Estimated by a model fitted to DFT

Calculations on Fm$\bar{3}$m CaF$_{2}$ (110) covered by Pnma CoB (210) with ML-estimated r²SCAN+rVV10 (remark: this method failed a lab check: work of separation) yield a work of separation of 0.7 J/m².

Calculations on R-3m Cs2O(0001) on Pbcm PbO(100) with ML-estimated r²SCAN+rVV10 yield a work of separation of 0.3 J/m².

With ML-estimated r²SCAN+rVV10, we obtain for the RuAl (110)/delafossite-structured PdCoO$_{2}$ (01$\bar{1}$1) interface (remark: this method has passed no lab check, and failed one on pairs that react) a work of separation of 2.9 J/m².

Calculations on Cmcm CaTi$_{2}$O$_{4}$ (021) covered by P6$_{3}$/mmc Zr (10$\bar{1}$0) with ML-estimated r²SCAN+rVV10 yield a work of separation of 3.4 J/m².

Calculations on I4/mcm Mo$_{2}$B (211) covered by P$\bar{6}$m2 TaN (10$\bar{1}$0) with ML-estimated r²SCAN+rVV10 yield a work of separation of 3 J/m².

Calculations on Pm-3m LaPb3(100) on Fm-3m Pb(100) with ML-estimated r²SCAN+rVV10 yield a work of separation of 1.3 J/m².

With ML-estimated r²SCAN+rVV10, we obtain for I4/mmm VNi$_{3}$ (001) covered by I4/mmm NbGa$_{3}$ (101) a work of separation of 4 J/m².

With ML-estimated r²SCAN+rVV10, we obtain for the Zn (0001)/valentinite-structured Sb$_{2}$O$_{3}$ (100) interface (remark: this method failed a lab check: a work of adhesion's change between two substrates) a work of separation of 0.2 J/m².